* Bi6MgO4(AsO4)4 [P-1]: ML-hybrid DFT (HSE06) high-frequency dielectric constant 4.2
* SnBiO2Cl [Cmcm]: ML-DFT (r2SCAN) high-frequency dielectric constant ε∞ (r2SCAN) 5.5
* Li3BaHoO4 [P21]: ML-r2SCANh high-frequency dielectric constant 3.4
* HfTi2Te3Se12 [P1]: ML-DFT (r2SCAN) high-frequency dielectric constant ε∞ (r2SCAN) 14
* Bi2Se2S [Pnma]: ML-DFT (r2SCAN) high-frequency dielectric constant 14
* CuGa3P2S2 [P-4m2]: ML-DFT (r2SCAN) high-frequency dielectric constant ε∞ (r2SCAN) 9
* CaLaNiTaO6 [Pc]: ML-HSE06, on the structure from r2SCAN+U high-frequency dielectric constant 4.3
* Pt3Si9B36C [R3m]: ML-DFT (r2SCAN) high-frequency dielectric constant 12
* TlPrMo2O8 [P4/nnc]: ML-DFT (r2SCAN) high-frequency dielectric constant 3.9
* BaHgCdF6 [I-4m2]: ML-hybrid DFT (HSE06) high-frequency dielectric constant 2.5
* strontium manganite (SrMnO3) [Pnma]: ML-r2SCAN+U and HSE06 high-frequency dielectric constant 5.7
* Ba4InFeO8 [Cmmm]: ML-hybrid DFT (HSE06) high-frequency dielectric constant 5.1
* double perovskite Ca2CoTeO6: ML-HSE06, on the structure from r2SCAN+U ε∞ (HSE06) 3.8
* K4Rb4TeAs2 [Cmm2]: ML-hybrid DFT (HSE06) high-frequency dielectric constant 4.9
* RbHgAuS2 [P2/c]: ML-DFT (r2SCAN) high-frequency dielectric constant ε∞ (r2SCAN) 5.2
* CuMnPdO4 [Imma]: ML-HSE06, on the structure from r2SCAN+U high-frequency dielectric constant 11
* orthorhombic perovskite InNdO3: ML-hybrid DFT (HSE06) high-frequency dielectric constant 4.2
* InGaSeS [R3m]: ML-DFT (r2SCAN) high-frequency dielectric constant ε∞ (r2SCAN) 6.8
* Ga2SeS [P-3m1]: ML-DFT (r2SCAN) high-frequency dielectric constant ε∞ (r2SCAN) 6.2
* MgAl3GeN5 [P2221]: ML-DFT (r2SCAN) high-frequency dielectric constant 4.4
* K4SrCa2YSe2F9 [Pc]: ML-DFT (r2SCAN) high-frequency dielectric constant 2.7
* Al8SiSe10S [R32]: ML-hybrid DFT (HSE06) high-frequency dielectric constant 5.1
* LuCu2InTe4 [P1]: ML-DFT (r2SCAN) high-frequency dielectric constant ε∞ (r2SCAN) 11
* Al2TeS2 [Cc]: ML-r2SCANh high-frequency dielectric constant 5.3